At the ML-r²SCAN level, a neutral Ga vacancy (V_{Ga}) in trigonal BaY₉Zn₁₁Ga₆Sn₆ in P3m1 (Ga-rich) shows a defect formation energy of 1.74 eV.
At the ML-r2SCAN+rVV10 level, Sb(0001) on Ag(100) (remark: this method failed a lab check) shows an interfacial work of separation of 1.03 J/m2.